Values estimated by a neural network for possibly hypothetical materials:

Formula & Symmetry & System & Method & Remark & Result \\
\hline
LaHf₃N₄(10-12) surface & P6₃/mmc & - & ML-r²SCAN & - & surface energy per unit area 1.7 J/m2 \\
trigonal SiO₂ (01-11)/cubic Gd₂O₃ (110) stack & - & - & ML-r²SCAN+rVV10 & this method failed a lab check & work of separation (WoS) 2.3 J/m2 \\
W & Im-3m & dilute Be solute & ML-r²SCAN & - & solution energy referenced to the solute's elemental chemical potential 0.6 eV \\
Li₃TaO₄ & C2/c & N(O), at the chemical potential limit most favorable to the defect & ML-r²SCAN with HSE06 band edges & further charges may be stable & defect formation enthalpy with the Fermi energy at midgap 1.3 eV \\